Rough figures, taken from calculations and perturbed at random

Within approximate HSE06, substitutional W on the Hf sublattice paired with a missing O atom in monoclinic HfO2 is found to have a complex binding energy, W_Hf(-1) + v_O(-1) → W_Hf–v_O(-2) of 1.87 eV. Hf on Al's site next to S on N's site in wurtzite AlN was studied in approximate HSE06, where its binding energy (positive if they attract) (Hf_Al(+1) + S_N(+1) → Hf_Al–S_N(+2)) equals -0.64 eV. Substitutional iron on the gallium sublattice paired with a S_N substitution in alpha-GaN was studied in approximate HSE06, where its complex binding energy for total charge 0 equals 0.82 eV. Within approximate HSE06, the Y-on-La substitution directly beside a single O interstitial in hexagonal La2O3 is found to have a charge-neutral pair binding energy of 0.01 eV. Within approximate HSE06, Hf on In's site next to a vacancy of In in InGaZnO4 [P2/m] (an ordered alloy) (remark: Hf_In–v_In can rearrange into a lower defect) is found to have a binding energy of the complex formed via Hf_In(+1) + v_In(-2) → Hf_In–v_In(-1) of 1.1 eV. The Be_Ga-Cu_Ga complex in zinc-blende GaAs was studied in approximate HSE06, where its binding energy (positive if they attract) (between neutral defects) equals 0.14 eV. Within approximate HSE06, Sc in place of one Si atom next to a Si_C substitution in 4H-SiC [P63mc] (remark: Sc_Si–Si_C(+4) may not be converged) is found to have an association energy for Sc_Si(0) + Si_C(+1) + 3 h⁺ → Sc_Si–Si_C(+4) of 3.55 eV. A nearest-neighbor pair of a fluorine atom at an interstitial site and germanium at a silicon site in silicon was studied in approximate HSE06, where its fixed-charge binding energy (q = -1) equals 0.33 eV. Ag on Cd's site next to interstitial H in cubic CdTe was studied in approximate HSE06, where its complex binding energy with E_F at the conduction band's bottom equals 0.66 eV. Within approximate HSE06, a nearest-neighbor pair of a vacancy on the aluminum site and substitutional gallium on the aluminum sublattice in theta-Al2O3 (remark: Ga_Al–v_Al(-3) may not be converged; v_Al(-3) may not be converged) is found to have an energy released by the reaction Ga_Al(0) + v_Al(-3) → Ga_Al–v_Al(-3) of 0.39 eV. The Na_Sn-Na_Sn pair in tetragonal SnO was studied in approximate HSE06, where its binding energy with the Fermi level at mid-gap equals -0.11 eV. The 1NN complex of the O-on-F substitution with a vacant F site in CaF2 [Fm-3m] was studied in approximate HSE06 (remark: the host may rearrange around O_F–v_F(+2); the host may rearrange around O_F(+1)), where its binding energy (positive if they attract) (O_F(+1) + v_F(+1) → O_F–v_F(+2)) equals -0.91 eV. Ti replacing a Hf atom paired with substitutional Y on the Zr sublattice in Hf0.5Zr0.5O2 in hafnia's polar orthorhombic form, with Hf and Zr in alternate (001) planes was studied in approximate HSE06, where its E_B (neutral) equals 0 eV. Within approximate HSE06, a nearest-neighbor pair of Si replacing a Sc atom and Mg at a Sc site in bixbyite Sc2O3 (remark: the host may rearrange around Mg_Sc(+1)) is found to have a binding energy of the complex formed via Mg_Sc(+1) + Si_Sc(+1) → Mg_Sc–Si_Sc(+2) of 0.94 eV. Cu on Zn's site next to F on O's site in wurtzite ZnO was studied in approximate HSE06, where its binding energy of the pair in charge state +1 equals 0.01 eV. The S vacancy immediately neighbouring substitutional O on the S site in bulk 2H-MoS2 was studied in approximate HSE06, where its fixed-charge binding energy for O_S(0) + v_S(0) → O_S–v_S(0) equals -0.18 eV. Within approximate HSE06, a nearest-neighbor pair of a H atom at an interstitial site and a vacant O site in m-ZrO2 is found to have an energy gain upon v_O(+2) + H_i(+1) → v_O–H_i(+3) of -0.12 eV. Within approximate HSE06, the B_Si substitutional defect and Ge at a site normally held by Si side by side in α-quartz SiO2 is found to have a binding energy with the Fermi level at mid-gap of 0.29 eV. The Ga_Sn-Ga_Sn pair in cassiterite (SnO2) was studied in approximate HSE06, where its binding energy (positive if they attract) (between neutral defects) equals 0.26 eV. A Ge_Y substitution next to a H atom at an interstitial site in C-type Y2O3 was studied in approximate HSE06, where its binding energy (positive if they attract) (Ge_Y(+1) + H_i(-1) → Ge_Y–H_i(0)) equals 0.75 eV. N substituting for B as a nearest neighbour of Mg at a site normally held by B in h-BN was studied in approximate HSE06, where its neutral binding energy equals 2.24 eV. Within approximate HSE06, Cd on In's site next to P on In's site in zinc-blende InP is found to have a binding energy (positive if they attract) (Fermi level at mid-gap) of 0.78 eV. A complex of substitutional Zr on the Ga site and the N_O substitutional defect at nearest-neighbour separation in β-Ga2O3 was studied in approximate HSE06, where its pair binding energy at total charge 0 equals 0.28 eV. Cl on O's site next to Mg on Cu's site in cuprite Cu2O was studied in approximate HSE06 (remark: Cl_O–Mg_Cu(0) can rearrange into a lower defect; Cl_O–Mg_Cu can rearrange into a lower defect; the host may rearrange around Cl_O(-1)), where its fixed-charge binding energy (q = 0) equals 1.21 eV.